# Surrogate-model predictions for possibly hypothetical materials (not simulated directly)

ML-HSE06 with spin–orbit coupling predicts that MgSe0.9375Te0.0625/GaP on InP(110) (remark: this method failed a lab check) has a CBO (second layer relative to the first layer) of -0.7 eV. ML-DFT-r2SCAN predicts that Y11Ir4Zn9 [Cmmm] has a plasma frequency of 2.8 eV. ML-DFT-r2SCAN gives the (11-21) surface of LaPtAu [P-62m] a specific surface energy of 0.9 J/m². ML-HSE06 with spin–orbit coupling gives the junction between InAs1−xPx (x = 0.25) and In0.625Al0.375P0.6875Sb0.3125, coherently strained to (001)-oriented InAs0.6875P0.3125 (remark: this method failed a lab check) a CBO (second layer relative to the first layer) of 0.8 eV. ML-DFT-r2SCAN gives MnPd8Au2 [C2/m] a bulk modulus K of 171 GPa. ML-r2SCAN+rVV10 with HSE06 band edges predicts that the Fm-3m TiC(100)/C2/m PaOBr3(10-1) contact (remark: this method failed a lab check) has an electron Schottky barrier of 0.6 eV. an ML model of a learned potential gives a-(Al2O3)0.471(Sc2O3)0.21(MgO)0.319 a density of 3.2 g/cm³. ML-r2SCAN+rVV10 gives amorphous B0.73Ca0.27O1.365 (remark: a learned potential made the glass) a Young's modulus (Y) of 58 GPa.